Machine-learning estimates, not calculations

When body-centered tetragonal Pa(101) deposited on anti-ThCr2Si2-type Gd2BiO2(103) is calculated with surrogate r2SCAN+rVV10, the ideal work of separation (W_sep) is 3.2 J/m².

When B2 NdCd(111) deposited on cubic ZrRh3(111) is calculated with surrogate r2SCAN+rVV10, the ideal work of separation (W_sep) is 3.6 J/m².

When cubic YIr2(100) deposited on hexagonal Mg(0001) is calculated with surrogate r2SCAN+rVV10, the ideal work of separation (W_sep) is 2.8 J/m².

When Sc-terminated ScB2(11−21) covered by CoAl(110) is calculated with surrogate r2SCAN+rVV10 (remark: this method has passed no lab check, and failed one on pairs that react), the separation work is 2.3 J/m².

We ran surrogate r2SCAN+rVV10 on monoclinic CoGe(001) deposited on cubic YMg(110) and found that its ideal work of separation (W_sep) is 3.3 J/m².

We ran surrogate r2SCAN+rVV10 on tetragonal AgYTe2(001) deposited on cubic RuGe(100) and found that its ideal work of separation (W_sep) is 1.3 J/m².

We ran surrogate r2SCAN+rVV10 on P4/mmm FePt(101) on F-43m CdSe(110) (remark: this method failed a lab check: work of separation) and found that its ideal work of separation (W_sep) is 1.3 J/m².

We ran surrogate r2SCAN+rVV10 on 3C-Ag(111) deposited on L12 PaIr3(100) and found that its ideal work of separation (W_sep) is 2.8 J/m².

When Fm-3m LaMg3(110) on Pnma CaTiO3(100) is calculated with surrogate r2SCAN+rVV10 (remark: this method failed a lab check: work of separation), the ideal work of separation (W_sep) is 1.8 J/m².

When Im-3m W(100) on Fm-3m Mg2Si(110) is calculated with surrogate r2SCAN+rVV10 (remark: this method failed a lab check: work of separation), the ideal work of separation (W_sep) is 2.9 J/m².

We ran surrogate r2SCAN+rVV10 on palmierite-type Ba3V2O8(0001) deposited on rhombohedral Al4C3(0001) and found that its ideal work of separation (W_sep) is 0.6 J/m².

We ran surrogate r2SCAN+rVV10 on Pm-3m MgAg(100) on Fm-3m MgSe(100) (remark: this method failed a lab check: work of separation) and found that its ideal work of separation (W_sep) is 0.7 J/m².

We ran surrogate r2SCAN+rVV10 on P6/mmm LaCu2(10-11) on P4/mmm NbIr(100) and found that its ideal work of separation (W_sep) is 3.8 J/m².

When orthorhombic Nb2C(100) deposited on α-Ga(001) is calculated with surrogate r2SCAN+rVV10, the ideal work of separation (W_sep) is 3.4 J/m².

We ran surrogate r2SCAN+rVV10 on tetragonal CuAlS2(110) deposited on rhombohedral MnTiO3(10-14) and found that its ideal work of separation (W_sep) is 1.2 J/m².

We ran surrogate r2SCAN+rVV10 on Al-terminated Ti3AlC2(0001) covered by Ba(110) (remark: this method has passed no lab check, and failed one on pairs that react) and found that its separation work is 1.6 J/m².

We ran surrogate r2SCAN+rVV10 on P-3m1 Co2AlSi2(11-20) on P42/mnm SnO2(100) (remark: this method failed a lab check: work of separation) and found that its ideal work of separation (W_sep) is 2.3 J/m².

When cubic TiN(100) deposited on cubic KBr(100) is calculated with surrogate r2SCAN+rVV10 (remark: this method failed a lab check: work of separation), the ideal work of separation (W_sep) is 0.3 J/m².

When orthorhombic MoO3(100) deposited on tetragonal Ga2AsP(100) [zincblende (110)] is calculated with surrogate r2SCAN+rVV10, the ideal work of separation (W_sep) is 0.5 J/m².

When L12 VRh3(110) deposited on hexagonal NbN(10-11) is calculated with surrogate r2SCAN+rVV10, the ideal work of separation (W_sep) is 4.9 J/m².

We ran surrogate r2SCAN+rVV10 on P4/nmm SnO(001) on Immm Na2PtO2(001) and found that its ideal work of separation (W_sep) is 0.3 J/m².

When Fm-3m Pt(110) on P-6m2 NbN(10-11) is calculated with surrogate r2SCAN+rVV10, the ideal work of separation (W_sep) is 4.8 J/m².

We ran surrogate r2SCAN+rVV10 on body-centered cubic V(100) deposited on hexagonal BaAg5(10-10) and found that its ideal work of separation (W_sep) is 2.5 J/m².

When bcc Cr(100) deposited on hexagonal Hf(10-11) is calculated with surrogate r2SCAN+rVV10, the ideal work of separation (W_sep) is 3.4 J/m².